Surrogate-model predictions

compound  space group  system  method  result
Si  Fd-3m  zirconium migration by the interstitial mechanism, diamond-cubic, charge 0  estimated r2SCAN  rate-limiting migration barrier 2.28 eV
ZrO2  -  N_i^-1, monoclinic  ML-r2SCAN  migration barrier 2.01 eV
bixbyite Y2O3  -  vacancy-assisted S on O sites (with V_O) carrying total charge +2  ML-predicted HSE06  diffusion barrier 1.9 eV
In2O3  Ia-3  interstitial Se atoms [0], bixbyite  estimated r2SCAN  energy barrier for diffusion (excluding formation) 1.26 eV
ZnO  P63mc  manganese migration by the interstitial mechanism, wurtzite, charge 0  ML-r2SCAN  rate-limiting migration barrier 0.59 eV
LaAlO3  -  As interstitial carrying total charge +1, rhombohedral  ML-estimated r2SCAN  diffusion barrier 1.32 eV
ZnS  F-43m  Al(i) [+3], zinc-blende  ML-r2SCAN  migration barrier 1.32 eV
YOF  R-3m  interstitial Si atoms carrying total charge +4, rhombohedral  estimated HSE06  hopping barrier for long-range diffusion 2.15 eV
bulk 2H-tungsten(IV) sulfide  P63/mmc, #194  vanadium interstitial migration, charge state +2  ML-estimated r²SCAN  migration barrier 1.41 eV
3C-SiC  -  P(i), q = -1  estimated r2SCAN  activation energy for migration 1.59 eV
zinc-blende ZnTe  -  B in interstitial configuration in charge state 0  ML-predicted r2SCAN  hopping barrier for long-range diffusion 0.69 eV
Al2O3  -  interstitial Mn atoms in the +4 charge state, θ-phase  surrogate r2SCAN  hopping barrier for long-range diffusion 1.6 eV
zinc-blende AlAs  -  +2 state of substitutional Si on the As sublattice diffusing with a As vacancy  ML-estimated HSE06  migration barrier 2.3 eV
SiO2  P3221  Cu migration by the interstitial mechanism, α-quartz, charge -1  ML-estimated r2SCAN  migration barrier 0.26 eV
InP  F-43m  Ti(i) in the 0 charge state, zinc-blende  ML-estimated r2SCAN  energy barrier for diffusion (excluding formation) 1.17 eV
BeO  P63mc  Zr migration by the interstitial mechanism, wurtzite, charge +4  ML-estimated HSE06  migration barrier 2.75 eV